{"compound": "Nb₃RePbO₄F₈", "space_group": "P-1", "method": "ML-r²SCAN+rVV10", "estimated least direct gap [eV]": 0.7}
{"compound": "W (110) on N-terminated Ta₂N (0001) (ε-Fe2N type)", "method": "ML-r²SCAN+rVV10", "remark": "this method failed a lab check", "work of adhesion (at most twice the metal's surface energy) [J/m²]": 4.0}